These calculated values have been blurred a little, so none is exact

compound, system, functional, location of ε(0/-1) above the valence band edge [eV]
zinc-blende BAs, substitutional Be on the B site as a nearest neighbour of substitutional As on the B site, approximate HSE06, 1.65